Machine-learning estimates, not calculations

{"compound": "cubic Sc2O3", "space_group": "Ia-3", "system": "one N atom in place of a host O atom as a nearest neighbour of the F interstitial", "method": "surrogate HSE06", "energy released by the reaction N_O(+2) + F_i(-1) → N_O–F_i(+1) [eV]": 1.59}
{"compound": "cubic BN", "system": "Sc on the B sublattice in the first coordination shell of one Sn atom in place of a host B atom", "method": "estimated HSE06", "association energy for Sc_B(0) + Sn_B(-1) → Sc_B–Sn_B(-1) [eV]": 0.56}
{"compound": "wurtzite AlN", "system": "oxygen substituting for nitrogen next to selenium substituting for nitrogen", "method": "estimated HSE06", "binding energy (positive if they attract) (between neutral defects) [eV]": 1.63}
{"compound": "monoclinic HfO2", "system": "nearest-neighbor pair of In at a Hf site and C substituting for Hf", "method": "estimated HSE06", "energy lowering upon pairing, C_Hf(-4) + In_Hf(-1) → C_Hf–In_Hf(-5) [eV]": -0.42}